Estimates, from a fitted model

ML-estimated electron work function [electron-volts]
Sc11Fe4 3.16
SnH5CN2Cl3 5.00
NbSi 4.35
H11Br9 4.61
YFeAgSe3 4.75
La0.6Tm0.4B6 2.93
NaBi3Te3Cl4 5.11
HoO2 4.62